{"formula": "Se3Ni3As4", "sg": "I-43d", "xc": "ML-r²SCAN+rVV10", "bulk modulus B_0 [GPa]": 91}
{"formula": "BaSnSb2", "sg": "P4/nmm", "xc": "ML-r²SCAN+rVV10", "bulk modulus B_0 [GPa]": 37.0}